Estimates only: a machine-learned model predicted what each named method would give, and no value below is a calculation or measurement. Some random noise has been added.

In this work, the pair dissociation energy (energy needed to split the neutral pair into isolated neutral defects) for a defect pair in SiGe, ordered as zinc blende (the real alloy is random) with Bi occupying one Si site next to interstitial H at the ML-estimated HSE06 level is 0.32 eV.
In the ML-estimated r2SCAN+rVV10 description of the TiN(001)/Si2N2O(110) (sinoite structure) interface after the addition of C impurities at 1.0e15 cm⁻² (remark: this method failed its lab check), the relaxed separation work (lower of the values for leaving the impurity on the film or on the substrate) is 0.32 J/m2.
Turning to an extra Co atom between lattice sites located at the SiGe(001)/amorphous La0.6Sc0.4O1.5 boundary (remark: an idealized interface; a learned potential made the glass), the ML-estimated r2SCAN segregation energy amounts to -1.5 eV.
Checked the ML-estimated HSE06 binding energy of the added interstitial for one Au atom in an interstitial position trapped by the vacancy-dopant cluster B4V in Si (remark: all defects neutral) and got about 4.1 eV.
ML-estimated r2SCAN segregation energy (negative when the best interface site is more stable than a site inside the semiconductor) for a single Be atom replacing Si at an interface site in the Cd/Si(001) stack (remark: an idealized interface): about -1.37 eV.
ML-estimated HSE06 | one Ru atom in place of a host Ge atom paired with interstitial Zr at nearest-neighbour distance in Ge (Fd-3m) | defect binding energy (pair and separate parts all uncharged, positive means bound) | 2.13 eV
Here the pair binding energy (energy of the isolated neutral defects minus that of the neutral pair) for the 1NN complex of one vanadium atom in an interstitial position with substitutional P on the O site in Sc2O3 (Ia-3) is given by ML-estimated HSE06 as about 3.5 eV.
Q: What is the ML-estimated r2SCAN impurity-modified work of separation for the interface between Ce(111) and Sr-ended SrHfO3(101) (orthorhombic perovskite structure) containing Zr impurities at 1.1e15 cm⁻² (remark: not checked against measurements)? A: 1.9 J/m².
What does ML-estimated r2SCAN give for the segregation energy (minimum dopant energy over interface sites minus its energy within the semiconductor) of interstitial Ti where W meets Si(111) (remark: an idealized interface)? -1.86 eV.
Note that the ML-estimated HSE06 defect-pair binding energy for SiGe, ordered as zinc blende (the real alloy is random) containing Y substituting for Si and S at a site normally held by Ge as nearest neighbours (remark: all defects neutral) is about 2.9 eV.
What does ML-estimated HSE06 give for the pair binding energy (neutral charge states, negative if unbound) of the 1NN complex of a single F interstitial with an interstitial Li atom in Ge? 0.92 eV.
The table lists the ML-estimated HSE06 binding energy (neutral pair relative to its separate neutral parts, positive if bound) for α-Al2O3 with Mo on the Al sublattice sitting right next to substitutional Ru on the Al site as 2.3 eV.
For the PdGa5 (relaxed from COD 1522867)/Si(110) interface with a single Al interstitial (remark: an idealized interface), the ML-estimated r2SCAN bulk-to-interface transfer energy (dopant energy at the best interface site minus that in the semiconductor) is -2.8 eV.
ML-estimated r2SCAN+rVV10 predicts the relaxed separation energy per unit area for RuAl(110) on Al2O3(100) (β-gallia structure) with 2.0 atoms of Mg per square nanometre trapped beneath the film (remark: this method failed a lab check: a work of adhesion's change between two substrates) to be 0.5 J/m².
Question: For Ti-ended aluminium diboride-type TiB2(0001) coated with TiN(001), with 11.6 atoms of B per square nanometre at the boundary (remark: not checked against measurements), what is the relaxed film-substrate work of separation in ML-estimated r2SCAN? Answer: 2.29 J/m².
